Machine-learning estimates for materials that may not exist (not calculations):

[ML-r2SCAN with HSE06's shift] amorphous Hf57Sc30Mo13 oxide (remark: a learned potential made the glass; this method failed a lab check): predicted band gap energy by the Tauc method = 4.0 eV
[ML-r2SCAN with HSE06's shift] amorphous Zr35As23Se33Si9 (remark: a learned potential made the glass; this method failed a lab check): predicted band gap energy by the Tauc method = 2.0 eV
[ML-r2SCAN with HSE06's shift] amorphous aluminum boron calcium oxynitride (Al0.73B0.15Ca0.12O1.234N0.137) (remark: a learned potential made the glass; this method failed a lab check): predicted band gap energy by the Tauc method = 5.4 eV
[ML-r2SCAN with HSE06's shift] amorphous Y65Sc35 oxide (remark: a learned potential made the glass; this method failed a lab check): predicted band gap energy by the Tauc method = 5.3 eV
[ML-r2SCAN with HSE06's shift] a-B0.71Si0.29O1.65 (remark: a learned potential made the glass; this method failed a lab check): predicted band gap energy by the Tauc method = 8.1 eV
[ML-r2SCAN with HSE06's shift] amorphous hafnium boron oxynitride (Hf0.78B0.22O0.344N1.031) (remark: a learned potential made the glass; this method failed a lab check): predicted band gap energy by the Tauc method = 3.0 eV
[ML-r2SCAN with HSE06's shift] a-Bi0.37Te0.32Se0.31 (remark: a learned potential made the glass; this method failed a lab check): predicted band gap energy by the Tauc method = 1.0 eV
[ML-r2SCAN with HSE06's shift] a-Si0.42Ge0.35As0.23 (remark: a learned potential made the glass; this method failed a lab check): predicted band gap energy by the Tauc method = 0.9 eV